Machine-learning estimates, not calculations

At the ML-predicted r²SCAN+rVV10 level, the BiOF(001)/Rh2O3(100) interface shows a work of separation of 1.57 J/m². At the ML-predicted r²SCAN+rVV10 level, the WP2(010)/GeF2(101) interface (remark: this method failed a lab check: work of separation) shows a work of separation of 0.4 J/m². According to ML-predicted r²SCAN+rVV10, the LiPd(10-10)/AgAlSe2(101) interface (remark: this method failed a lab check: work of separation) has a work of separation of 1.66 J/m². At the ML-predicted r²SCAN+rVV10 level, the TaO2(100)/K2SO4(100) interface (remark: this method failed a lab check: work of separation) shows a work of separation of 0.62 J/m². At the ML-predicted r²SCAN+rVV10 level, the Rh(111)/Pd13Te3(111) interface shows a work of separation of 3.22 J/m². According to ML-predicted r²SCAN+rVV10, the CoPt(100)/Ag(100) interface has a work of separation of 2.82 J/m². At the ML-predicted r²SCAN+rVV10 level, the Bi2TeO6(110)/GdAlO3(110) interface shows a work of separation of 2.87 J/m². According to ML-predicted r²SCAN+rVV10, I4/mmm La2O2Te(103) on P63/mmc BaAgP(0001) has a work of separation of 0.48 J/m². According to ML-predicted r²SCAN+rVV10, the Zn(0001)/GaP(111)B interface (remark: this method failed a lab check: work of separation) has a work of separation of 1.46 J/m². According to ML-predicted r²SCAN+rVV10, Pt(111) on a berlinite-type AlPO4(10−12) substrate (remark: this method failed a lab check: a work of adhesion's change between two substrates) has a work of separation of 0.72 J/m². According to ML-predicted r²SCAN+rVV10, P-3m1 Ta2C(0001) on Cmcm TaB(111) has a work of separation of 5.91 J/m². According to ML-predicted r²SCAN+rVV10, the Tm(0001)/Ti3O(10-10) interface has a work of separation of 2.95 J/m².